Rough figures, taken from calculations and perturbed at random

* 4H-SiC, F on C's site next to Mg on Si's site: approximate HSE06 association energy for F_C(+3) + Mg_Si(-2) → F_C–Mg_Si(+1) 3.77 eV
* monoclinic HfO2, Ba_Hf-Nb_Hf complex: approximate HSE06 (remark: the host may rearrange around Ba_Hf–Nb_Hf(+2); a lower state of Ba_Hf–Nb_Hf(+2) may be missing; the host may rearrange around Ba_Hf(+1); a lower state of Ba_Hf(+1) may be missing) binding energy associated with Ba_Hf(+1) + Nb_Hf(+1) → Ba_Hf–Nb_Hf(+2) 0.06 eV
* HfZrO4 (space group Pc), V_O-H_i complex, an ordered alloy: approximate HSE06 (remark: the atom fills the vacancy) binding energy of the neutral pair 2.93 eV
* α-quartz SiO2, nearest-neighbour configuration of an extra F atom between lattice sites and an extra F atom between lattice sites: approximate HSE06 (remark: the host may rearrange around F_i–F_i(0)) transition level above valence band (0/-2) 3.1 eV
* monoclinic ZrO2 (space group P21/c), Ta-on-Zr substitution immediately neighbouring one Mg atom in place of a host Zr atom: approximate HSE06 charge-conserving binding energy for Mg_Zr(-2) + Ta_Zr(0) → Mg_Zr–Ta_Zr(-2) 0.08 eV
* wurtzite ZnO, Cl_O-Mg_Zn complex: approximate HSE06 binding energy (Fermi level at the valence band's top) 0.16 eV
* wurtzite GaN, Cd on Ga's site next to Mn on Ga's site: approximate HSE06 binding energy associated with Cd_Ga(-1) + Mn_Ga(+1) → Cd_Ga–Mn_Ga(0) 0.53 eV